NaNb2O4 in Pbcm | ML-r2SCAN | longitudinal sound speed 6.06 km/s
GaAs/AlGaSb (31.25% Al) heterojunction on InP(001) | ML-HSE06 with spin–orbit coupling | predicted second layer's gap 0.86 eV